A fitted model's guesses for possibly hypothetical materials

| Compound | Symmetry | System | Functional | Remark | Result |
|---|---|---|---|---|---|
| trigonal GeP2O6F2 | P-3 | - | ML-r2SCAN and r2SCAN+rVV10 | - | high-frequency dielectric constant 2.48 |
| amorphous Sc65B19Zr16 oxide | - | - | ML-r2SCAN+rVV10 | a learned potential made the glass | per-atom formation energy -3.55 eV/atom |
| amorphous Hf20.4Mg11.5Si5.2O62.8 | - | - | ML-r2SCAN | a learned potential made the glass | static relative permittivity 14.4 |
| hexagonal Zr | P6_3/mmc | Se in dilute solid solution | ML-r2SCAN | - | heat of solution ΔH_sol from the pure element -1.16 eV |
| monoclinic Y4H2C7Br6N3Cl3 | P2_1 | - | ML-r2SCAN+rVV10 | - | estimated electronic band gap 2.90 eV |
| MgSb2O6(100) [P4_2/mnm] on a NaRhO2(10-14) [R-3m] substrate | - | - | ML-r2SCAN+rVV10 with HSE06 band edges | - | valence-band edge of MgSb2O6 above that of NaRhO2 -2.18 eV |
| tetragonal BeAl2SiP4 | I-4 | - | ML-HSE06 | - | E_form -0.57 eV/atom |
| C13H15CuN3O5 | Pc | C migration by the interstitial mechanism, charge: 2, path: the easiest | ML-HSE06 on a learned potential's paths | - | migration barrier 0.80 eV |
| hexagonal Ti7V8SiO28 | P6_3/m | - | ML-r2SCAN | - | G 74 GPa |
| rhombohedral TiMn6Te8O3 | R3m | (10-11) facet | ML-optB86b-vdW | - | vacuum work function 5.13 eV |
| amorphous Si93Mg7 oxide | - | - | ML-HSE06 | a learned potential made the glass | estimated E_g (with band tails) 6.00 eV |
| rhombohedral CdAuS2 | R-3m | - | ML-r2SCAN | - | bulk resistivity at room temperature 41.3 μΩ-cm |
| hexagonal SrCu2Sn | P6_3/mmc | (10-11) facet | ML-r2SCAN | - | vacuum work function 3.41 eV |
| Ti(0001) on Mg2SiO4(100) (olivine structure) | - | - | ML-r2SCAN+rVV10 with HSE06 band edges | - | electron Schottky barrier 2.07 eV |
| ZrO2(100) [Pca2_1] on Ba2ZnSb2(010) [Ibam] | - | - | ML-r2SCAN+rVV10 | this method failed a lab check | work of separation 0.86 J m-2 |
| amorphous Al91Pb9 oxide | - | - | ML-r2SCAN+rVV10 | a learned potential made the glass | mass density ρ_m 3.81 g/cm³ |